film of cubic CoSi(111) on hexagonal BaNiO3(10-10)
functional: ML-r2SCAN+rVV10 with HSE06 band edges
remark: this method failed a lab check
n-type SBH: 0.5 eV

a-Fe–B–P (82 at.% Fe, 15 at.% B and 3 at.% P)
functional: ML-r2SCAN
remark: a learned potential made the glass; the modulus is about 15% above a fully relaxed glass's
E: 163 GPa

K2Cd6Te7 [P42nm]
functional: ML-r2SCAN+rVV10
incompressibility: 26 GPa

C13H15N3O3 [Cc]
functional: ML-r2SCAN+rVV10
hole effective mass m_p*: 12 m0